Surrogate-model predictions

formula; space group; case; method; remark; result
zinc-blende AlAs; F-43m; O_As substitution beside an Ag_Al substitution; surrogate HSE06; shallow levels aren't counted; +1/0 thermodynamic level (from VBM) 0.17 eV
4H-SiC; -; 1NN complex of a single Bi atom replacing C with the Ag_Si substitutional defect; estimated HSE06; shallow levels aren't counted; transition level above valence band (+1/0) 0.59 eV
wurtzite GaN; -; K occupying one Ga site and one Si atom in place of a host Ga atom on neighbouring sites; ML-estimated HSE06; shallow levels aren't counted; ε(+1/0) referenced to the valence band edge 0.74 eV
HfSiO4; I41/amd; single Ti atom replacing Hf as a nearest neighbour of an interstitial C atom; ML-HSE06; shallow levels aren't counted; +2/+1 level, VBM-referenced 3.07 eV
MgO; Fm-3m; Be_Mg-Ga_O pair; ML-HSE06; shallow levels aren't counted; E(+3/+1) − E_VBM 2.57 eV
diamond; -; Li at an interstitial site in the first coordination shell of an interstitial Fe atom; ML-predicted HSE06; shallow levels aren't counted; ε(+1/0) above the valence band maximum 3.39 eV
bulk 2H-WSe2; -; Al occupying one W site and an interstitial H atom side by side; surrogate HSE06; shallow levels aren't counted; transition level for -1/-2 relative to the VBM 0.59 eV
β-Ga2O3; C2/m; Na on the Ga sublattice immediately neighbouring one C atom in an interstitial position; estimated HSE06; shallow levels aren't counted; location of ε(-1/-2) above the valence band edge 4.11 eV
monoclinic HfO2; -; interstitial Cu next to interstitial F; estimated HSE06; shallow levels aren't counted; ε(+2/+1) referenced to the valence band edge 0.99 eV
m-ZrO2; -; vanadium interstitial neighboring Ti at the Zr position; ML-HSE06; shallow levels aren't counted; (0/+1) charge transition level above the VBM 3.5 eV
zinc-blende ZnSe; -; As on the Zn sublattice in the first coordination shell of a vacant Se site; ML-estimated HSE06; shallow levels aren't counted; +3/+1 thermodynamic level (from VBM) 0.56 eV
bixbyite In2O3; -; Mn atom at an interstitial site beside a Be atom occupying an In site; ML-predicted HSE06; shallow levels aren't counted; ε(+1/0) referenced to the valence band edge 2.5 eV
cubic Y2O3; Ia-3; nearest-neighbor pair of a H interstitial and substitutional Zn on the Y sublattice; ML-HSE06; shallow levels aren't counted; transition level above valence band (+2/+1) 0.57 eV
diamond cubic Si; Fd-3m; nearest-neighbor pair of an extra, interstitial Be atom and a Se_Si substitution; ML-estimated HSE06; shallow levels aren't counted; transition level above valence band (+2/+1) 0.56 eV
zinc-blende GaAs; -; complex of Zn occupying one Ga site and the Na-on-Ga substitution at nearest-neighbour separation; ML-predicted HSE06; shallow levels aren't counted; transition level above valence band (0/-1) 0.13 eV
α-quartz SiO2; P3221; P on O's site next to interstitial vanadium (V, which isn't a vacancy); ML-HSE06; shallow levels aren't counted; trap level Et − Ev (+3/+4) 0.22 eV
θ-Al2O3; -; nearest-neighbor pair of tin on the aluminum site and substitutional silicon on the aluminum sublattice; estimated HSE06; shallow levels aren't counted; +2/0 charge-state transition energy above the VBM 4.49 eV
zinc-blende SiGe; F-43m; Pt_Si-Sb_Si pair, an ordered alloy; ML-predicted HSE06; shallow levels aren't counted; +1/0 charge-state transition energy above the VBM 0.35 eV
cubic GaP; -; Nb_Ga-Si_P pair; ML-predicted HSE06; shallow levels aren't counted; ε(0/-1) − E_V 1.62 eV
hexagonal La2O3; P-3m1; substitutional Hf on the La site immediately neighbouring one As atom in place of a host O atom; surrogate HSE06; shallow levels aren't counted; location of ε(0/-2) above the valence band edge 4.94 eV
bixbyite Sc2O3; -; complex of P replacing a Sc atom and substitutional Y on the Sc sublattice; ML-predicted HSE06; shallow levels aren't counted; energy of the 0/-2 transition above the valence band top 4.85 eV
antiferrodistortive SrTiO3; -; C on the Sr site next to Sn in place of one Ti atom; ML-predicted HSE06; shallow levels aren't counted; location of ε(+2/0) above the valence band edge 2.31 eV
wurtzite AlN; P63mc; empty N lattice site with the As_N substitutional defect as its nearest neighbour; surrogate HSE06; shallow levels aren't counted; (0/-1) level measured from the valence band maximum 4.46 eV
zircon, ZrSiO4; -; Y substituting for Si beside Re on the Zr site; estimated HSE06; shallow levels aren't counted; 0/-1 level, VBM-referenced 4.29 eV